Values estimated by a neural network for known or invented materials (not simulated directly):

formula & functional & remark & unrelaxed work of separation [J/m²] \\
\hline
crystalline WZrN$_{2}$ in contact with a-Al$_{2}$O$_{3}$, interfacial oxygen 4.5 nm⁻² & ML-DFT (r2SCAN) & a learned potential made the glass & 4.06 \\